Surrogate-model predictions for known or invented materials (not first-principles results).

Within ML-r2SCAN+rVV10, CsRbScInTe4 (P-1) is found to have a shear modulus G of 7.2 GPa.